| Crystal | Space group | Method | Predicted energy band gap [eV] |
|---|---|---|---|
| orthorhombic Zr4AlC2 | Cmcm, No. 63 | ML-r2SCAN+rVV10 | 0.00 |